These calculated values have been blurred a little, so none is exact

When Al on Hf's site next to Zr on Hf's site in polar orthorhombic HfO2 is calculated with approximate HSE06, the binding energy evaluated at mid-gap is -0.02 eV.
When the Cl_O-Si_Al pair in α-Al2O3 is calculated with approximate HSE06 (remark: Cl_O–Si_Al(-2) has rearranged away from the named sites; the host may rearrange around Cl_O–Si_Al(-2); the host may rearrange around Cl_O(-1)), the complex binding energy for total charge -2 is 2.09 eV.
We ran approximate HSE06 on a complex of substitutional Sc on the Si sublattice and an O atom at an interstitial site in 4H-SiC and found that its binding energy (Fermi level at mid-gap) is 1 eV.
We ran approximate HSE06 on the nearest-neighbour configuration of one Sn atom in place of a host Ga atom and one Hf atom in place of a host In atom in InGaZnO4 (P2/m) (an ordered alloy) (remark: Hf_In–Sn_Ga(+2) can rearrange into a lower defect) and found that its binding energy (positive if they attract) (between neutral defects) is 0.17 eV.
When a complex of P occupying one N site and an extra H atom between lattice sites at nearest-neighbour separation in wurtzite GaN is calculated with approximate HSE06, the binding energy of the neutral pair is -0.57 eV.
We ran approximate HSE06 on the nearest-neighbour pair of one Al atom in place of a host Hf atom and a single C atom replacing O in HfZrO4 (Pc) (an ordered alloy) and found that its binding energy (positive if they attract) (Al_Hf(-1) + C_O(+1) → Al_Hf–C_O(0)) is 1.55 eV.
We ran approximate HSE06 on Sb occupying one Si site in the first coordination shell of an interstitial H atom in diamond cubic Si (Fd-3m) and found that its binding energy (positive if they attract) (Fermi level at the valence band's top) is -0.66 eV.